# Properties predicted by machine learning for real and hypothetical materials (not calculations)

Calculations on ZnBaF4 (space group I4/mcm) with ML-DFT-HSE06 yield a formation energy of -3.23 eV/atom.

With ML-DFT-r2SCAN, we obtain for an amorphous SiO2/HfO2 stack with an oxide layer whose cations are 75% germanium and 25% cerium (remark: a learned potential made the glass; this method failed a lab check; the HfO2 is largely crystalline) a threshold shift of -0.296 V.

With ML-r²SCAN+rVV10 with HSE06 band edges, we obtain for a L12 ScRh3 (111) contact to α-BaCu2Se2 (100) (remark: this method failed a lab check) an electron barrier of 0.85 eV.

Calculations on the Li2 O11 Ta4(010) surface (space group C2/m, No. 12) (from the bulk band edges) with ML-DFT-HSE06 yield an ionization energy of 8.30 eV.

With ML-DFT-r2SCAN, we obtain for GdB2 on BeTe (110) an interface energy of 0.10 J/m².

Calculations on melt-quenched amorphous Fe-B-Al (26 at.% B and 23 at.% Al, balance Fe) with ML-DFT-r2SCAN (remark: a learned potential made the glass; the modulus is about 15% above a fully relaxed glass's) yield a Young's modulus of 177 GPa.

Calculations on antisite Zn on the Ag sublattice (Zn(Ag)) in Ag1 Al1 Te3 Zn1 (space group Cm, No. 8) with ML-r²SCAN+rVV10 with HSE06 band edges (remark: further charges may be stable) yield a transition level above valence band (+1/0) of 1.49 eV.

Calculations on Lu3Hf3Ti4Fe3O23 (space group P-1) with ML-DFT-r2SCAN yield a shear modulus of 87 GPa.

Calculations on Ba3 F14 H2 Mn5 (space group P4_2/mnm, No. 136) with ML-DFT-r2SCAN yield a shear modulus of 27.8 GPa.

With ML-DFT-r2SCAN, we obtain for Hf15 Ni1 O32 (space group P1, No. 1) a formation energy of -3.59 eV/atom.

Calculations on F48 N16 Pd3 Sr1 (space group F-43m, No. 216) with ML-DFT-HSE06 yield a predicted band gap of 2.57 eV.

With ML-DFT-r2SCAN, we obtain for glassy LaYSrON (22.6 at.% La, 15.2 at.% Y, 5.6 at.% Sr, 45.3 at.% O and 11.3 at.% N) (remark: a learned potential made the glass) a static dielectric constant of 23.2.

Calculations on BaGa2O4 (10-10) [P6_322] covered by cubic LaSb (100), lattice match 2 with ML-r²SCAN+rVV10 (remark: this method failed a lab check) yield a work of separation of 1.28 J/m².

Calculations on Ba4 Cr2 Pt1 S6 (space group R3, No. 146) with ML-DFT-HSE06 yield an electronic permittivity of 6.73.

Calculations on the SrSnxTi1−xO3 (x = 0.75)/LaGaxSc1−xO3 (x = 0.25) interface grown on PrScO3(001) with an ML model of a dielectric-dependent hybrid + spin-orbit coupling (remark: this method failed a lab check) yield a hole barrier from the first layer into the second of -0.36 eV.

With ML-DFT-r2SCAN, we obtain for glassy silicon boron zirconium aluminum oxide (Si0.57B0.25Zr0.09Al0.09O1.83) (remark: a learned potential made the glass) a static dielectric constant of 4.66.

Calculations on Nb1 Ni2 Ru1 (space group P-6m2, No. 187) with ML-DFT-r2SCAN yield a shear modulus of 95 GPa.

Calculations on the GaAs1−xPx (x = 0.5625)/AlxGa1−xAs (x = 0.5) interface grown on GaAs(001) with ML-HSE06 + spin-orbit coupling (remark: this method failed a lab check) yield a hole barrier from the first layer into the second of 0.13 eV.

With ML-r²SCAN+rVV10 with HSE06 band edges, we obtain for a cubic Ir (110) contact to cubic NaCl (110) (remark: this method failed a lab check) an electron barrier of 2.41 eV.

With ML-r²SCAN with HSE06's shift, we obtain for glassy SiTiLaON (22.7 at.% Si, 7.9 at.% Ti, 7.2 at.% La, 42.3 at.% O and 19.9 at.% N) (remark: a learned potential made the glass; this method failed a lab check) a predicted Tauc gap of 3.67 eV.

With ML-DFT-r2SCAN, we obtain for glassy tantalum zirconium niobium yttrium oxide (Ta0.34Zr0.3Nb0.22Y0.14O2.21) (remark: a learned potential made the glass) a static dielectric constant of 21.0.

Calculations on Ga4 Ge1 O8 (space group C2/m, No. 12) with ML-r²SCAN+U yield a mean electron effective mass of 0.29 m_e.

Calculations on the (121) surface of Hf21Se8 (space group I4/m) with ML-DFT-r2SCAN yield a work function of 3.59 eV.

With an ML model of the study of adsorption in HSE06+D4 (starting from r²SCAN's structures), we obtain for the Fe2 Hf4 N1(111) surface (space group Fd-3m, No. 227) an adsorption energy of C by HSE06+D4 of 0.41 eV.